Calculated results with some random noise added

## wurtzite GaN, Li atom occupying a Ga site next to interstitial F
approximate HSE06 results
remark: Li_Ga–F_i(+1) can rearrange into a lower defect; Li_Ga–F_i can rearrange into a lower defect; F_i can rearrange into a lower defect
binding energy of the complex formed via Li_Ga(0) + F_i(+1) → Li_Ga–F_i(+1): 2.55 eV

## α-quartz SiO2, C on Si's site next to S on O's site
approximate HSE06 results
remark: C_Si–S_O can rearrange into a lower defect; the host may rearrange around C_Si–S_O(+2)
binding energy of the complex formed via C_Si(+1) + S_O(+1) → C_Si–S_O(+2): 1.88 eV